Surrogate-model predictions

## alpha-aluminum(III) oxide, potassium–zirconium complex (K_Al–Zr_Al)
ML-HSE06 hybrid DFT results
binding energy (positive if they attract) (Fermi level at the valence band's top): -0.18 eV

## 4H-carborundum, aluminum–bromine complex (Al_Si–Br_C)
ML-estimated HSE06 hybrid DFT results
binding energy (positive if they attract) (between neutral defects): 3.66 eV

## monoclinic hafnium zirconate in Pc, #7, tantalum–potassium complex (Ta_Zr–K_i), atomically ordered alloy
surrogate HSE06 hybrid DFT results
binding energy (positive if they attract) (between neutral defects): 0.75 eV

## m-hafnium(IV) oxide, cadmium–silicon complex (Cd_Hf–Si_O)
estimated HSE06 hybrid DFT results
binding energy (positive if they attract) (Cd_Hf(-2) + Si_O(-1) → Cd_Hf–Si_O(-3)): 0.28 eV

## monoclinic ZrO2 in P21/c, Cl on O's site next to In on Zr's site
ML-estimated HSE06 hybrid DFT results
binding energy (positive if they attract) (between neutral defects): 5.14 eV

## wurtzite gallium mononitride in P6_3mc, #186, carbon–molybdenum complex (C_Ga–Mo_Ga)
estimated HSE06 hybrid DFT results
binding energy (positive if they attract) (C_Ga(+1) + Mo_Ga(0) → C_Ga–Mo_Ga(+1)): 0.61 eV

## wurtzite aluminium nitride in P6_3mc, #186, tin–zirconium complex (Sn_Al–Zr_Al)
ML-predicted HSE06 hybrid DFT results
binding energy (positive if they attract) (between neutral defects): 1.44 eV